Values estimated by a neural network for possibly hypothetical materials (not calculations)

Ga$_{24}$LaMg$_6$Ni$_2$Y$_3$ (space group R$\bar{3}$m) by ML-r²SCAN → plasma energy 4.0 eV
Cr$_3$Ge$_3$Hf$_4$Mn$_2$O$_{24}$ (space group C2) by ML-r²SCAN → ε$_s$ 17
(001) SeSn$_2$Zr$_5$ surface (space group I4/mcm) by ML-r²SCAN → γ$_{surf}$ 1.3 J/m2
CoPdSe$_2$ (space group P4$_2$/mmc) by ML-r²SCAN, quasi-harmonic to first order → r²SCAN orientation-averaged coefficient of linear thermal expansion at 300 K 5 10⁻⁶/K
BaGe$_x$Ti$_{1-x}$O$_3$ (x = 0.5)/Sr$_{0.5}$Pb$_{0.5}$Hf$_{0.75}$Ti$_{0.25}$O$_3$ heterojunction, pseudomorphic on KTaO$_3$(001) by an ML model of a dielectric-dependent hybrid + spin-orbit coupling (remark: this method failed a lab check) → ΔE$_v$ (first layer relative to the second layer) -0.8 eV
Ge/Al$_x$Ga$_{1-x}$P (x = 0.6875) heterojunction, pseudomorphic on Si(001) by ML-HSE06 + spin-orbit coupling (remark: this method failed a lab check) → ΔE$_v$ (first layer relative to the second layer) 1.7 eV
Ba3La2Mg6Bi4Sb6 (space group Pbcn) by ML-r²SCAN+rVV10 → hole eff. mass 0.4 m0
NY$_9$ (space group Cmmm) by ML-r²SCAN → incompressibility 47 GPa